Output of a DFT surrogate for materials that may not exist (not first-principles results).

compound & symmetry & case & theory & remark & result \\
\hline
Ir(111) coating on Ta-terminated Ta2N(10−11) & - & - & ML-r2SCAN+rVV10 & this method failed a lab check & work of separation (WoS) 5.80 J/m2 \\
amorphous PrYO3 on GaN & - & - & ML-r2SCAN with hybrid band edges & a learned potential made the glass; this method failed a lab check; 4f levels left out & electron injection barrier 1.44 eV \\
Se6H6CdN4S4 & P-1, triclinic & - & ML-r2SCAN+rVV10 & - & bulk modulus K 17.1 GPa \\
56.3ZrO2–14.9Al2O3–28.7HfO2 glass (mol%) & - & - & ML-r²SCAN & a learned potential made the glass & εs 18.9 \\
intermetallic Mg8Pt7Bi & P4/mmm, tetragonal & - & ML-r²SCAN & - & formation enthalpy -0.76 eV/atom \\
La6PtAg & I4/mmm & - & ML-PBEsol & - & estimated band gap 0.00 eV \\
Ni(100)/1L ZrS2 contact & - & - & ML-r2SCAN+rVV10 with HSE06 band edges & this method failed a lab check & electron barrier height 0.54 eV \\
Cs2ZnPtTi2O8(010) & P212121, orthorhombic & - & ML-r²SCAN & - & hydrogen adsorption energy calculated with the r²SCAN functional -0.38 eV \\
Sc2Al2Sn2S5O5 & P-4m2 & at 300 K & ML-r2SCAN+U & - & isotopically pure κph 10.2 W/(m K) \\
Hf0.7Nb0.3O2.15/1L WS2 & - & - & ML-r2SCAN with hybrid band edges & a learned potential made the glass; this method failed a lab check & electron injection barrier 0.88 eV \\
BaAu2BiSe3S & P1 & - & ML-r2SCAN+rVV10 & without LO-TO splitting & top zone-centre optical mode 308 cm^-1 \\
melilite-type Eu2P3N7 & - & - & ML-r²SCAN & - & plasma energy 0.43 eV \\
Rh2P contact to 6H-SiC(0001) & - & - & ML-r2SCAN with HSE06 band edges & this method failed a lab check & electron barrier height 1.11 eV \\
ZnIn2F4 & I4/mmm & - & ML-r²SCAN & - & bulk modulus K 40.8 GPa \\
BaIr/HfSiO4 interface, with 7 O/nm² at the interface & - & - & ML-r²SCAN & a learned potential made the glass & rigid work of separation 1.95 J/m2 \\
CsYSiS4 & P212121, orthorhombic & - & ML-HSE06 & - & optical dielectric constant 4.12 \\